Machine-learning estimates, not calculations

Calculations on P6/mmm NbB2(0001) on Pnma SnSe(100) with estimated r2SCAN+rVV10 (remark: this method failed a lab check: work of separation) yield a work of separation of 2.39 J/m^2.
With estimated r2SCAN+rVV10, we obtain for Ta₄N₅(001) [I4/m] on top of AgTaF₆(001) [P4₂/mcm] (remark: this method failed a lab check: work of separation) a work of separation of 1.4 J/m^2.
With estimated r2SCAN+rVV10, we obtain for LiPb(112̄0) [R3̄m] on top of NbTe₂(101̄) [C2/m] a work of separation of 0.48 J/m^2.
Calculations on Pm-3m Ti3AlN(110) on Pnma Pt2Ge3(100) with estimated r2SCAN+rVV10 yield a work of separation of 4.55 J/m^2.
Calculations on the scheelite-structured BaWO₄(001)/Zn(0001) interface with estimated r2SCAN+rVV10 (remark: this method failed a lab check: a work of adhesion's change between two substrates) yield a work of separation of 0.34 J/m^2.
With estimated r2SCAN+rVV10, we obtain for V(100) [Im3̄m] on top of Ti₂N(110) [P4₂/mnm] a work of separation of 4.47 J/m^2.
Calculations on the N-terminated ε-Fe2N-structured Ta₂N(112̄1)/Ag(001) interface with estimated r2SCAN+rVV10 (remark: this method has passed no lab check, and failed one on pairs that react) yield a work of separation of 1.5 J/m^2.
Calculations on WB₂(101̄2) [P6₃/mmc] on top of OsP₂(001) [Pnnm] with estimated r2SCAN+rVV10 (remark: this method failed a lab check: work of separation) yield a work of separation of 3.22 J/m^2.
Calculations on Sb(0001) [R3̄m] on top of Bi₂Te₂S(0001) [R3̄m] with estimated r2SCAN+rVV10 (remark: this method failed a lab check: work of separation) yield a work of separation of 0.39 J/m^2.
With estimated r2SCAN+rVV10, we obtain for FeNi₃(100) [Pm3̄m] on top of Bi₂MgO₆(100) [P4₂/mnm] (remark: this method failed a lab check: work of separation) a work of separation of 3.97 J/m^2.
Calculations on SrMg(110) [Pm3̄m] on top of Zr₅Al₃C(101̄0) [P6₃/mcm] with estimated r2SCAN+rVV10 yield a work of separation of 1.94 J/m^2.
Calculations on TiSi₂(001) [Cmcm] on top of BeAl₂O₄(100) [Pnma] with estimated r2SCAN+rVV10 (remark: this method failed a lab check: work of separation) yield a work of separation of 1.32 J/m^2.
Calculations on VP(101̄0) [P6₃/mmc] on top of SrMg(110) [Pm3̄m] with estimated r2SCAN+rVV10 yield a work of separation of 1.94 J/m^2.
Calculations on FeB(001) [Pnma] on top of Cu₃Sn(021) [Pmmn] with estimated r2SCAN+rVV10 yield a work of separation of 2.45 J/m^2.
Calculations on P-3m1 PdTe2(0001) on Pnma BaCu2Se2(101) with estimated r2SCAN+rVV10 (remark: this method failed a lab check: work of separation) yield a work of separation of 0.72 J/m^2.
Calculations on La₁₀Si₈O₃(101̄0) [P6/mmm] on top of Ru(101̄0) [P6₃/mmc] with estimated r2SCAN+rVV10 yield a work of separation of 3.87 J/m^2.
Calculations on AgInS₂(101) [I4̄2d] on top of AcOBr(001) [P4/nmm] with estimated r2SCAN+rVV10 yield a work of separation of 0.24 J/m^2.
Calculations on Cmc21 Zn2PN3(100) on R-3c Fe2O3(01-12) with estimated r2SCAN+rVV10 yield a work of separation of 2.42 J/m^2.
With estimated r2SCAN+rVV10, we obtain for R-3c LaCuO3(11-20) on Cmcm ZrSi2(001) a work of separation of 3.7 J/m^2.
With estimated r2SCAN+rVV10, we obtain for CdBr₂(0001) [P6₃mc] on top of BaHI(001) [P4/nmm] a work of separation of 0.18 J/m^2.
Calculations on Ca(111) on NbO(110) (niobium monoxide structure) with estimated r2SCAN+rVV10 (remark: this method has passed no lab check, and failed one on pairs that react) yield a work of separation of 2.38 J/m^2.
Calculations on W(110) on V2O5(001) (shcherbinaite structure) with estimated r2SCAN+rVV10 (remark: this method failed a lab check: a work of adhesion's change between two substrates) yield a work of separation of 2.24 J/m^2.
With estimated r2SCAN+rVV10, we obtain for ErSb(100) [Fm3̄m] on top of Ag₂F(011̄1) [P3̄m1] a work of separation of 1.51 J/m^2.
With estimated r2SCAN+rVV10, we obtain for WN(0001) [P6̄m2] on top of NbAu₂(101̄1) [P6/mmm] a work of separation of 4.68 J/m^2.
Calculations on Au(111) [Fm3̄m] on top of Ti₃Al(0001) [P6₃/mmc] with estimated r2SCAN+rVV10 yield a work of separation of 4.01 J/m^2.
Calculations on Pm-3m Cu3Au(100) on Pnma Cd2GeAs4(001) with estimated r2SCAN+rVV10 (remark: this method failed a lab check: work of separation) yield a work of separation of 1.8 J/m^2.
With estimated r2SCAN+rVV10, we obtain for TbZn(110) [Pm3̄m] on top of Pb(111) [Fm3̄m] a work of separation of 1.54 J/m^2.
With estimated r2SCAN+rVV10, we obtain for Au(100) [Fm3̄m] on top of SrZn₂P₂(101̄1) [P3̄m1] (remark: this method failed a lab check: work of separation) a work of separation of 1.25 J/m^2.
Calculations on Mo₃Ge(100) [Pm3̄n] on top of Ni₃Ge(100) [Pm3̄m] with estimated r2SCAN+rVV10 yield a work of separation of 5.23 J/m^2.
With estimated r2SCAN+rVV10, we obtain for Fd-3m Bi2Ru2O7(100) on Pm-3n W(110) a work of separation of 4.27 J/m^2.
With estimated r2SCAN+rVV10, we obtain for Cmcm ScGe2(021) on P-6m2 NbN(10-10) a work of separation of 1.64 J/m^2.
With estimated r2SCAN+rVV10, we obtain for HgPo(100) [Fm3̄m] on top of Bi₂Te₃(0001) [R3̄m] (remark: this method failed a lab check: work of separation) a work of separation of 0.33 J/m^2.